Surrogate-model predictions

1. monoclinic HfO2, Be_Hf-Y_Hf pair: ML-HSE06 binding energy with pair and constituents neutral 1.48 eV
2. diamond cubic Si (space group Fd-3m), 1NN complex of Ag at a site normally held by Si with Co at an interstitial site: ML-estimated HSE06 charge-neutral pair binding energy 1.4 eV